Approximate values from a learned model for real and hypothetical materials (not simulated directly)

We ran ML-r2SCAN on Hf4Mg5Sc6Ti2Ga4 (space group R-3m) and found that its energy of cohesion is 3.97 eV per atom. When triclinic ordered Rb0.5Na0.5I (space group P-1) is calculated with ML-r²SCAN+rVV10, the energy of cohesion is 2.76 eV per atom. We ran ML-r2SCAN on orthorhombic Y3Ir2PtIn2Sn (space group Amm2) and found that its energy of cohesion is 5.41 eV per atom. We ran ML-r²SCAN+rVV10 on tetragonal TiPt2Cu (space group I4/mmm) and found that its energy of cohesion is 6.11 eV per atom. We ran ML-r2SCAN on Y3Zn4Hf4 (space group Immm) and found that its energy of cohesion is 4.16 eV per atom. We ran ML-r2SCAN on orthorhombic K2Li3Nb5O15 (space group P212121) and found that its energy of cohesion is 6.03 eV per atom. We ran ML-r2SCAN on tetragonal La2InSi2 (space group P4/mbm) and found that its energy of cohesion is 4.67 eV per atom. We ran ML-r²SCAN+rVV10 on orthorhombic RhSbS3 (space group Pnma) and found that its energy of cohesion is 4.02 eV per atom. When triclinic C15H13BrCl2V2O3 (space group P-1) is calculated with ML-r²SCAN+rVV10, the energy of cohesion is 5.08 eV per atom. When cubic LaIn4Ga (space group F-43m) is calculated with ML-r2SCAN, the energy of cohesion is 3.02 eV per atom. When orthorhombic LuCo2Si6 (space group Immm) is calculated with ML-r2SCAN, the energy of cohesion is 5.07 eV per atom. When cubic MnLu6S8 (space group Fm-3m) is calculated with ML-r2SCAN, the energy of cohesion is 5.62 eV per atom. We ran ML-r2SCAN on tetragonal AlTiN2 (space group I-4m2) and found that its energy of cohesion is 5.94 eV per atom. We ran ML-r2SCAN on monoclinic NiCuGa4 (space group P21/c) and found that its energy of cohesion is 3.46 eV per atom. We ran ML-r2SCAN on orthorhombic TlGd2CoTe4 (space group Cmcm) and found that its energy of cohesion is 4.02 eV per atom. When La2NiAl (space group Amm2) is calculated with ML-r2SCAN, the energy of cohesion is 4.32 eV per atom. When MgRb2Al2 (space group Pmmn) is calculated with ML-r2SCAN, the energy of cohesion is 2.02 eV per atom. When rhombohedral Y15AlHf16O56 (space group R-3m) is calculated with ML-r2SCAN, the energy of cohesion is 7.51 eV per atom. We ran ML-r2SCAN on tetragonal Ca4LaCu5 (space group P4/mmm) and found that its energy of cohesion is 3.23 eV per atom. When Ni2Mn5Pt2 (space group C2/m) is calculated with ML-r2SCAN, the energy of cohesion is 4.51 eV per atom. When orthorhombic BaLaAgSe3 (space group Cmcm) is calculated with ML-r²SCAN+rVV10, the energy of cohesion is 4.83 eV per atom. We ran ML-r²SCAN+rVV10 on CuBi2Te (space group P4/mmm) and found that its energy of cohesion is 2.89 eV per atom. When monoclinic ZnTaN (space group Pm) is calculated with ML-r2SCAN, the energy of cohesion is 5.59 eV per atom. We ran ML-r2SCAN on monoclinic Cu2RhZrS2 (space group C2/m) and found that its energy of cohesion is 4.88 eV per atom.